Machine-learning estimates, not calculations

ML-predicted r2SCAN+rVV10 predicts that cubic LiTl(110) grown on tetragonal Ga2AsP(112) [zincblende (110)] (remark: this method failed a lab check: work of separation) has a separation work of 0.99 J m⁻². ML-predicted r2SCAN+rVV10 predicts that cubic Ba3SnO(100) grown on cubic HoRh(100) has a separation work of 2.19 J m⁻². ML-predicted r2SCAN+rVV10 predicts that P4/mmm FePt(101) on Fm-3m LiCl(100) (remark: this method failed a lab check: work of separation) has a separation work of 0.4 J m⁻². ML-predicted r2SCAN+rVV10 predicts that cubic CaF2(110) grown on orthorhombic CaSO4(100) has a separation work of 0.47 J m⁻².